Surrogate-model predictions for materials that may not exist (not first-principles results)

Crystal, Space group, Functional, Energy offset between the first and second valence bands [eV]
Nb4Pd5Sn5, I-4, ML-r²SCAN, 0.010